Estimates from a network trained on simulations for known or invented materials (not first-principles results):

At the ML-r2SCAN level, amorphous Zr54Fe35Si11 oxide (remark: a learned potential made the glass) shows a static relative permittivity of 18.3.